Machine-learning estimates for known or invented materials

Calculations on SrCa(O2)2 (space group C2) with ML-HSE06 yield a Δn of 0.128. With ML-r2SCANh, of the electrons alone, at long wavelengths, we obtain for TlNbS5 (space group P21/c) a Δn of 0.440. With ML-r2SCANh, of the electrons alone, at long wavelengths, we obtain for orthorhombic CsPbPO₄ (space group Pnma, no. 62) a Δn of 0.042. Calculations on double perovskite Sr₂AlSbO₆ with ML-r²SCAN yield a Δn of 0.000. With ML-r²SCAN, we obtain for rhombohedral La₂Zn₃Cd₃Se₈S (space group R3m, no. 160) a Δn of 0.059. With ML-r²SCAN, we obtain for rhombohedral Sc₆TeO₁₂ (space group R-3, no. 148) a Δn of 0.034. With ML-HSE06, we obtain for trigonal Cd₃Se₂S (space group P3m1, no. 156) a Δn of 0.007. With ML-r²SCAN, we obtain for monoclinic Be₂Ge₂N₃P (space group C2, no. 5) a Δn of 0.057. With ML-r²SCAN, we obtain for orthorhombic Mg₂PN₃ (space group Cmce, no. 64) a Δn of 0.052. Calculations on orthorhombic LaNdZr₂O₇ (space group Imma, no. 74) with ML-HSE06 yield a Δn of 0.014. Calculations on GaSbS3 (space group R3m) with ML-r²SCAN yield a Δn of 0.646. With ML-r²SCAN, we obtain for orthorhombic K₂TiO₂Se (space group Cmcm, no. 63) a Δn of 0.362.